formula & symmetry & method & estimated volume deformation potential of the band gap a$_V$ [eV] \\
\hline
CaMnGe$_2$O$_7$ & C2, No. 5 & ML-r2SCAN+U & -6.70 \\
NaLiAl$_3$SbTe$_4$ & Amm2, No. 38 & ML-r2SCAN+rVV10 & 0.78 \\
LiGaF$_4$ & I4$_1$/a, No. 88 & ML-r2SCAN & -4.34 \\
Ba$_3$SrGe$_2$O$_6$ & P-3m1, No. 164 & ML-r2SCAN & -0.39 \\
KAlF$_4$ & P2$_1$/m, No. 11 & ML-r2SCAN & -5.46 \\
PbZn$_2$F$_6$ & P-31m, No. 162 & ML-r2SCAN & 1.63 \\
BaAl$_2$GeS$_6$ & P1, No. 1 & ML-r2SCAN & 1.79 \\
AlGa$_3$FeB$_3$O$_{12}$ & Cmc2$_1$, No. 36 & ML-r2SCAN & -1.02 \\
BaLa$_2$CaS$_5$ & I4/mcm, No. 140 & ML-r2SCAN & 2.11 \\
Bi$_4$SnS$_7$ & P-3m1, No. 164 & ML-r2SCAN+rVV10 & 3.68 \\
AuThAsSe & R3m & ML-r2SCAN & 1.62 \\
YAgSn$_2$S$_4$ & P2/m, No. 10 & ML-r2SCAN+rVV10 & 2.53 \\